Estimated by a model fitted to DFT

| crystal | space group | case | method | remark | result |
|---|---|---|---|---|---|
| hexagonal La2O3 | - | C substituting O and migrating via a O vacancy, q = -2 | surrogate r2SCAN | - | migration barrier 2.16 eV |
| α-quartz SiO2 | - | C_Si substitution paired with I in place of one O atom | estimated HSE06 | shallow levels aren't counted | ε(+1/0) referenced to the valence band edge 5.55 eV |
| polar orthorhombic HfO2 | - | In_Hf-Sr_Hf pair | surrogate HSE06 | - | reaction energy gain for In_Hf(-1) + Sr_Hf(+1) → In_Hf–Sr_Hf(0) 0.6 eV |
| monoclinic Ga2O3 | - | In on Ga's site next to Zn on Ga's site | ML-predicted HSE06 | shallow levels aren't counted | E(+1/0) − E_VBM 0.65 eV |
| alpha-Al2O3 | R-3c | Y_Al-Be_i complex | estimated HSE06 | shallow levels aren't counted | transition level above valence band (-1/-2) 8.07 eV |
| GaSb | F-43m | interstitial manganese diffusion, zinc-blende, charge 0 | ML-r2SCAN | - | hopping barrier for long-range diffusion 0.34 eV |
| wurtzite ZnO | P63mc | La on the Zn site paired with Ti at a Zn site | ML-estimated HSE06 | shallow levels aren't counted | transition level above valence band (+3/+2) 1.9 eV |
| HfZrO4 | Pc | one Zn atom in place of a host Hf atom in the first coordination shell of Te on the O sublattice, an ordered alloy | surrogate HSE06 | - | binding energy (positive if they attract) (Te_O(+6) + Zn_Hf(0) → Te_O–Zn_Hf(+6)) 3.9 eV |
| 3C-SiC | - | Mn_Si–V_Si complex [0] | estimated r2SCAN | - | kinetic barrier to long-range diffusion 4.72 eV |
| silicon | - | Cr_i-N_i complex | ML-predicted HSE06 | - | binding energy of the pair in charge state 0 1.89 eV |
| quartz-type GeO2 | - | complex of one Ni atom in place of a host Ge atom and Cl substituting for O at nearest-neighbour separation | ML-predicted HSE06 | - | binding energy (positive if they attract) (Fermi level at mid-gap) 2.13 eV |
| CdTe | F-43m | Nb on Cd moving with a neighbouring V_Cd with charge -1, zinc-blende | ML-r2SCAN | - | migration barrier 1.52 eV |